At the ML-r2SCAN meta-GGA level, ClO6Sc3 [P-1] shows an elastic constant C44 of 62.2 GPa.
At the ML-r2SCAN meta-GGA level, Sr8In7GaSn8Rh16 [I4mm] shows an elastic constant C44 of 34.4 GPa.
According to ML-r2SCAN meta-GGA, manganese scandium sulfide (MnSc2S4) [Fd-3m] has an elastic constant C44 of 38.7 GPa.
According to ML-r2SCAN meta-GGA, Pt5Ta3 intermetallic [Pmn21] has an elastic constant C44 of 87.2 GPa.
At the ML-r²SCAN+rVV10 level, TaTe3Y3 [Pnma] shows an elastic constant C44 of 44.6 GPa.
According to ML-r2SCAN meta-GGA, MoCr2MnAl2 intermetallic [P4mm] has an elastic constant C44 of 116.9 GPa.
According to ML-r2SCAN meta-GGA, CaGaPdPt8 intermetallic [P312] has an elastic constant C44 of 63.9 GPa.
According to ML-r²SCAN+rVV10, gold ruthenium fluoride (AuRuF7) [P21/c] has an elastic constant C44 of 15.5 GPa.
According to ML-r2SCAN meta-GGA, Br2KO6Rb [P21/c] has an elastic constant C44 of 11.9 GPa.
According to ML-r2SCAN meta-GGA, lead niobium sulfide (PbNb6S8) [P-3] has an elastic constant C44 of 67.5 GPa.
At the ML-r2SCAN meta-GGA level, Cu4MgSiYZn15 [I-4m2] shows an elastic constant C44 of 52.7 GPa.
At the ML-r2SCAN meta-GGA level, CrZn5Al6 intermetallic [Cmmm] shows an elastic constant C44 of 42.1 GPa.
At the ML-r2SCAN meta-GGA level, WMn2Co4Os intermetallic [R3m] shows an elastic constant C44 of 95.3 GPa.
At the ML-r2SCAN meta-GGA level, Ir4ZnRh5 intermetallic [P4/mmm] shows an elastic constant C44 of 186.7 GPa.
According to ML-r²SCAN+U, mercury vanadium oxide (HgV4O9) [P4/n] has an elastic constant C44 of 22.1 GPa.
According to ML-r2SCAN meta-GGA, Zn3Ni4Al4 intermetallic [I-43m] has an elastic constant C44 of 60.2 GPa.
According to ML-r2SCAN meta-GGA, uranium palladium phosphide (UPd2P2) [I4/mmm] has an elastic constant C44 of 59.4 GPa.
According to ML-r2SCAN meta-GGA, magnesium copper phosphide (MgCuP) [Pnma] has an elastic constant C44 of 56.7 GPa.
At the ML-r2SCAN meta-GGA level, cadmium calcium yttrium sulfide (CdCaY2S4) [P2/m] shows an elastic constant C44 of 47.5 GPa.
At the ML-r2SCAN meta-GGA level, Sr2Zn5InAg10Sn4 [Cmmm] shows an elastic constant C44 of 24.0 GPa.
According to ML-r2SCAN meta-GGA, molybdenum niobium germanide (Mo3Nb2Ge3) [P63/mcm] has an elastic constant C44 of 75.3 GPa.
According to ML-r2SCAN meta-GGA, Cs2InSe4 [P-1] has an elastic constant C44 of 6.8 GPa.
At the ML-r2SCAN meta-GGA level, strontium cobalt carbide (SrCoC) [I4/mmm] shows an elastic constant C44 of 9.9 GPa.
According to ML-r²SCAN+U, Cu24Dy4LiNa3O32 [Im-3] has an elastic constant C44 of 42.4 GPa.
At the ML-r2SCAN meta-GGA level, Na3Sc4TlS8 [R-3m] shows an elastic constant C44 of 33.3 GPa.
According to ML-r2SCAN meta-GGA, B2PZr5 [I4/mcm] has an elastic constant C44 of 93.4 GPa.
According to ML-r2SCAN meta-GGA, ruthenium platinum phosphide (Ru4PtP5) [P4/mmm] has an elastic constant C44 of 38.1 GPa.
At the ML-r2SCAN meta-GGA level, As2P2Sc3Ti [P2/m] shows an elastic constant C44 of 87.0 GPa.
According to ML-r2SCAN meta-GGA, La2RhIr intermetallic [Amm2] has an elastic constant C44 of 19.3 GPa.
According to ML-r2SCAN meta-GGA, Y2Zn5Ag5Ru8 intermetallic [P4/mmm] has an elastic constant C44 of 56.4 GPa.
According to ML-r2SCAN meta-GGA, AgMoPdRh3Ti16 [F-43m] has an elastic constant C44 of 42.6 GPa.
At the ML-r2SCAN meta-GGA level, Y3Pd intermetallic [Pnma] shows an elastic constant C44 of 18.6 GPa.